{"formula": "Y2SrBaS5", "sg": "Pnma", "xc": "ML-r²SCAN and r²SCAN+rVV10", "ion-clamped dielectric constant": 5.45}
{"formula": "Cu(111) on LiNbO3(11−20) (lithium niobate structure)", "xc": "ML-r²SCAN+rVV10 with HSE06 band edges", "electron injection barrier [eV]": 0.84}
{"formula": "Rh2PdIr2Fe2Y4", "sg": "P-1", "xc": "ML-r2SCAN", "bulk elastic modulus [GPa]": 134}
{"formula": "Ta3Ga/a-ZrO2 interface", "xc": "ML-r2SCAN", "remark": "a learned potential made the glass; this method failed a lab check", "EWF [eV]": 3.99}
{"formula": "Ni3Ge", "sg": "P2_1/m", "xc": "ML-r2SCAN", "shear modulus μ [GPa]": 67}
{"formula": "Cd3Hg3TlGeAs3Se12", "sg": "R3", "case": "temperature: 300", "xc": "ML-r²SCAN+rVV10", "lattice contribution to the thermal conductivity at 300 K (directional average, single isotope per element, r2SCAN + BTE) [W m-1 K-1]": 0.256}
{"formula": "AuGa on SiGe(001)", "xc": "ML-r2SCAN", "interface energy E_int [J/m^2]": 0.72}
{"formula": "FeCo36Zn3O40", "sg": "P-1", "xc": "ML-HSE06", "ΔEf [eV/atom]": -1.32}
{"formula": "SnAlGaMgN4", "sg": "P-42_1c", "case": "(100) surface plane", "xc": "ML-r2SCAN", "surface energy [J/m^2]": 2.16}
{"formula": "Ag3MgLa4", "sg": "Pmmm", "xc": "ML-r2SCAN", "ΔEf [eV/atom]": -0.21}
{"formula": "Be2GeSiAs4", "sg": "Pc", "case": "Cl_{i}", "xc": "an ML model of the study of a defect (r²SCAN, against HSE06's band edges)", "remark": "further charges may be stable", "formation energy of the defect with the Fermi level at mid-gap, under growth conditions that favour it [eV]": 4.15}
{"formula": "W2InScO8", "sg": "P-3m1", "xc": "ML-r²SCAN+U", "remark": "without LO-TO splitting", "top zone-centre optical mode [1/cm]": 1017}